Calculated results with some random noise added

approximate HSE06 predicts that Hf_i in charge state +4 in GaN (wurtzite) (remark: In r2SCAN a form with the displaced host atom further from the guest, or the host further rearranged, lies up to 0.2 eV below the lowest compact form) has a kinetic barrier to long-range diffusion (within the (0 0 1) plane) of 1.73 eV.
approximate r2SCAN predicts that Al migration by the interstitial mechanism in Si2N2O (Cmc21) (orthorhombic, charge +3) has a migration barrier (along [0 0 1]) of 0.74 eV.
approximate r2SCAN predicts that the interstitial Sn atom in charge state 0 in HfO2 (P21/c) (monoclinic) has a kinetic barrier to long-range diffusion (along [1 0 1]) of 2.38 eV.
approximate r2SCAN gives the +1 state of mobile interstitial Cl in 3C-SiC a migration enthalpy (in all three dimensions) of 1.18 eV.
approximate r2SCAN gives substitutional Pt on the Rh sublattice diffusing with a Rh vacancy in Rh (Fm-3m) (fcc) a migration energy (in all three dimensions) of 1.99 eV.
approximate r2SCAN gives vacancy-mediated Ag_Zr (V_Zr partner) in ZrN (Fm-3m) (rock-salt) a migration barrier (in all three dimensions) of 3.2 eV.
approximate r2SCAN gives diffusing Ga interstitials carrying total charge +3 in HfSiO4 (zircon-type) a kinetic barrier to long-range diffusion (along [0 0 1]) of 0.23 eV.
approximate r2SCAN predicts that Ti_int^+4 in InP (zinc-blende) has a migration enthalpy (in all three dimensions) of 2.35 eV.
approximate r2SCAN predicts that Sn hopping via vacancies in W (Im-3m) (bcc, on W's site, paired with a vacancy of W) has a migration barrier (in all three dimensions) of 2.34 eV.
approximate HSE06 gives gallium migration by the interstitial mechanism in ZnS (F-43m) (zinc-blende, charge +1) an energy barrier for diffusion (excluding formation) (in all three dimensions) of 0.22 eV.
approximate r2SCAN gives Fe on Y moving with a neighbouring V_Y carrying total charge -3 in bixbyite Y2O3 (unpaired electrons: 5) a rate-limiting migration barrier (in all three dimensions) of 2.04 eV.
approximate HSE06 gives interstitial Cl diffusion in ZrSiO4 (I41/amd) (zircon-type, charge +1) a long-range migration barrier (along [0 0 1]) of 0.78 eV.
approximate r2SCAN gives Pd atom at an interstitial site, q = +2 in LaAlO3 (rhombohedral) a migration energy (in all three dimensions) of 3.13 eV.
approximate r2SCAN predicts that the interstitial O atom carrying total charge 0 in CaF2 (Fm-3m) (fluorite-type) has a diffusion barrier (in all three dimensions) of 0.74 eV.
approximate HSE06 predicts that C_int, q = 0 in GeO2 (α-quartz) has a long-range migration barrier (along [0 0 1]) of 2.68 eV.
approximate HSE06 predicts that Ta_int in the +2 charge state in AlN (wurtzite, unpaired electrons: 1) has an activation energy for migration (within the (0 0 1) plane) of 1.36 eV.